Rough figures, taken from calculations and perturbed at random

Compound & Symmetry & System & Theory & Remark & Result \\
\hline
zinc-blende GaAs & - & Cu substituting for Ga paired with Si in place of one Ga atom & approximate HSE06 & - & binding energy when E_F lies at the valence band's top 0.26 eV \\
bulk 2H-MoS2 & - & nearest-neighbour pair of the V_S defect and Se substituting for S & approximate HSE06 & Se_S–v_S(-1) has its parts in two layers & binding energy (attraction positive) for Se_S(0) + v_S(-1) → Se_S–v_S(-1) 0.26 eV \\
alpha-quartz SiO2 & - & N on O's site next to interstitial Li & approximate HSE06 & - & fixed-charge binding energy (q = +1) 0.67 eV \\
wurtzite GaN & - & Be on Ga's site next to P on N's site & approximate HSE06 & Be_Ga–P_N(+5) can rearrange into a lower defect; Be_Ga–P_N(+5) has rearranged away from the named sites; Be_Ga–P_N(+5) may not be converged; Be_Ga–P_N can rearrange into a lower defect & complex binding energy for total charge +5 3.15 eV \\
alpha-SnO & P4/nmm & nearest-neighbour configuration of one Y atom in place of a host Sn atom and Y at a site normally held by Sn & approximate HSE06 & - & binding energy of the pair in charge state 0 0.84 eV \\
HfSiO4 & I41/amd & complex of a vacant O site and a V_Si vacancy & approximate HSE06 & the host may rearrange around v_O–v_Si(+1); v_O–v_Si can rearrange into a lower defect; v_Si can rearrange into a lower defect & complex binding energy, v_O(+2) + v_Si(-1) → v_O–v_Si(+1) 4.47 eV \\
4H-SiC & P63mc & Ge on Si's site next to vanadium (V, which isn't a vacancy) on Si's site & approximate HSE06 & - & binding energy (positive if they attract) (between neutral defects) -0.15 eV \\
B1 MgO & - & nearest-neighbour configuration of Ga on the Mg sublattice and a single Na atom replacing Mg & approximate HSE06 & - & binding energy (positive if they attract) (Ga_Mg(-1) + Na_Mg(-1) → Ga_Mg–Na_Mg(-2)) -0.33 eV \\
bulk 2H-WSe2 & - & P in place of one Se atom beside P on the Se site & approximate HSE06 & P_Se–P_Se(-1) has its parts in two layers & fixed-charge binding energy (q = -1) 0.2 eV \\
2H-AlN & - & Zr substituting for Al paired with a vacancy on the N site & approximate HSE06 & - & binding energy evaluated at mid-gap -0.4 eV \\
cubic Y2O3 & Ia-3 & F_O substitutional defect immediately neighbouring substitutional F on the O site & approximate HSE06 & - & binding energy (positive if they attract) (Fermi level at the conduction band's bottom) -0.47 eV \\
InGaZnO4 & P2/m & single O vacancy next to Zn on the Ga sublattice, an ordered alloy & approximate HSE06 & - & complex binding energy with E_F at mid-gap 1 eV \\